Rh2Ni13 in #2 / ML-r2SCAN / log moment slope with log volume: 0.81
FePd6Si in P4/mmm / ML-r2SCAN / log moment slope with log volume: 0.26
CrCo5Al4 in P4/mmm / ML-r2SCAN / log moment slope with log volume: 1.60
Cu3Ti4O12 in Im-3 / ML-r2SCAN / log moment slope with log volume: 0.37
Mg5VCuSiPd3Pt in #31 / ML-r2SCAN / log moment slope with log volume: 0.97
Ti3IrO8 in #71 / ML-r2SCAN / log moment slope with log volume: 0.65
Mn6AlVO16 in #12 / ML-r²SCAN+U / log moment slope with log volume: 0.26
Ir4Ge3B in #6 / ML-r2SCAN / log moment slope with log volume: 2.04
Ti2Al2Ga2Ni17As8Pd7 in #2 / ML-r2SCAN / log moment slope with log volume: 5.01
Y5Sc3In10Ir12 in P4/mmm / ML-r2SCAN / log moment slope with log volume: 2.44
CoSb6 in #65 / ML-r2SCAN / log moment slope with log volume: 4.75
Sr2NiCuGa2 in #38 / ML-r2SCAN / log moment slope with log volume: 1.11
Co6Tm2Ni in #119 / ML-r2SCAN (remark: 4f moments left out) / log moment slope with log volume: 0.75
CrTa4S8 in #194 / ML-r2SCAN / log moment slope with log volume: 0.78
TiSiMnCo9 in #160 / ML-r2SCAN / log moment slope with log volume: 0.96
CuGeF6 in #15 / ML-r2SCAN / log moment slope with log volume: -0.01
Ga2Co2Ru in #127 / ML-r2SCAN / log moment slope with log volume: 1.60
DyFeMnPt in #216 / ML-r2SCAN (remark: 4f moments left out) / log moment slope with log volume: 0.53
Ti5NiSb2 in #140 / ML-r2SCAN / log moment slope with log volume: 4.16
Ta4Ru5Fe in #123 / ML-r2SCAN / log moment slope with log volume: 0.87
HfZrCo4 in F-43m / ML-r2SCAN / log moment slope with log volume: 1.58
SrCaGaSn3Ru2Pt2 in P-4m2 / ML-r2SCAN / log moment slope with log volume: 2.45
Cu2Ta4O11 in #167 / ML-r²SCAN+U / log moment slope with log volume: 0.27
KLaCu2As2 in P-3m1 / ML-r2SCAN / log moment slope with log volume: 0.09
MgScRe5Tc5 in P63 / ML-r2SCAN / log moment slope with log volume: 6.53
BeAlCo3B3 in Pm-3m / ML-r2SCAN / log moment slope with log volume: 2.93
Ni2Mn3O8 in P-1 / ML-r²SCAN+U / log moment slope with log volume: 0.41
Y8FeRu3C4N4 in P4/mmm / ML-r2SCAN / log moment slope with log volume: 1.13
Fe6BeGa2 in P-62m / ML-r2SCAN / log moment slope with log volume: 0.64
Y2MnNiGe2S in #8 / ML-r2SCAN / log moment slope with log volume: 0.67
Fe3Ag4Al in #139 / ML-r2SCAN / log moment slope with log volume: 0.43
Sr6MgFe2B12Ru15 in #69 / ML-r2SCAN / log moment slope with log volume: 0.77